Properties predicted by machine learning for real and hypothetical materials (not simulated directly):

Within ML-r2SCAN meta-GGA, In4GaSn (P6_222) is found to have a ρ(300 K) of 24.5 μΩ cm.
Within ML-r²SCAN+rVV10, a (001) slab of Pd14Bi11N6 (Pmmn) is found to have a work function Φ of 4.21 eV.
Within ML-r²SCAN+rVV10 with HSE06 band edges, 1L-MoS2 on a tantalum carbide (100) electrode (remark: this method failed a lab check) is found to have an electron barrier height of 0.20 eV.
Within ML-r²SCAN0, VTcSi4 (P6_422) (remark: without LO-TO splitting) is found to have a highest optical phonon frequency at Γ of 482 cm⁻¹.
Within ML-r²SCANh, Li3LaY2Se6 (P1) is found to have an ε_inf of 5.71.
A (100) slab of ZrNiPt2 (P4/nmm) was studied in ML-RPBE, where its *CH3 adsorption energy ΔE from RPBE equals 0.43 eV.
Al6IrFe (Pm-3) was studied in ML-r2SCAN meta-GGA, where its shear modulus μ equals 67 GPa.
Within ML-r2SCAN meta-GGA, Nb6ZrMn5 (Cmmm) is found to have a shear modulus μ of 76 GPa.
Within ML-r2SCAN meta-GGA, SiO2/HfO2 (amorphous, oxide dipole layer with Ba/In = 50/50, Ba + In dose: 3.6×10¹⁴ atoms/cm²) (remark: a learned potential made the glass; this method failed a lab check; the HfO2 is largely crystalline) is found to have a ΔVT of -0.909 V.
Within ML-r²SCAN+rVV10, KRbCeThH4Br16 (P-1) is found to have a me* of 40 m0.
Within ML-r2SCAN meta-GGA, MnSnZn6 (P4/mmm) is found to have an enthalpy of formation of 0.02 eV/atom.
Within ML-HSE06 hybrid DFT, CuFe2O4H (P-1) is found to have an estimated E_gap of 2.19 eV.